Formula, Space group, Case, Method, Remark, Result
amorphous As10Pb90, -, -, ML-r2SCAN+rVV10, a learned potential made the glass, formation energy 0.00 eV/atom
Zr₁₂Tl₃Ga₃GeRu₆, I4mm, -, ML-r2SCAN, -, bulk modulus 127 GPa
C₁₂H₁₆O₅, P1̄, -, ML-r2SCAN+rVV10, -, mean electron effective mass 8.5 electron masses
Ta2WGe2, P4/mbm, -, ML-r2SCAN, -, formation energy -0.14 eV per atom
LaMn₂Bi₃O₈, Pmmm, at 300 K, ML-r2SCAN+U, -, isotopically pure lattice thermal conductivity 2.36 W/(m K)
Mn₂BeSi₃, I4₁md, (118) face, ML-r2SCAN, -, ionization potential 4.62 eV
"Ga₀.₃₇₅In₀.₆₂₅As/In₀.₁₈₇₅Al₀.₈₁₂₅As₀.₇₅Sb₀.₂₅ heterojunction, coherently strained to (001)-oriented In₀.₂₅Ga₀.₇₅As", -, -, ML-HSE06 + SOC, this method failed a lab check, electron barrier from the first layer into the second 0.84 eV
Mg3Ta4CdGaRh3, P3m1, -, ML-r2SCAN, -, plasma frequency 2.22 eV
amorphous Ge19Sb7Te74, -, -, an ML model of a learned potential, -, density 5.53 g/cm³
amorphous Hf₀.₈Mg₀.₂O₀.₇₂N₀.₇₂, -, -, ML-r2SCAN, a learned potential made the glass, static dielectric constant 22.8
CoCrF₆, C2/m, -, ML-r2SCAN+rVV10, -, mean electron effective mass 11.5 electron masses
Sb10Sr3, R-3m, -, ML-r2SCAN+rVV10, -, estimated band gap 0.00 eV
Ba2Mg3In4Sb10, Pnma, -, ML-r2SCAN+rVV10, -, mean electron effective mass 0.31 electron masses
TiN(100)/cubic GaN(110) contact, -, -, ML-r2SCAN+rVV10 with HSE06 band edges, this method failed a lab check, electron barrier 0.71 eV
BiRhTe, P2₁3, "neutral Bi vacancy, Bi-rich", ML-r2SCAN+rVV10, -, formation energy 3.04 eV
P4/nmm SnO(001) on P-43m Cu3NbSe4(110), -, -, ML-r2SCAN+rVV10, this method failed a lab check, work of separation 0.50 J/m²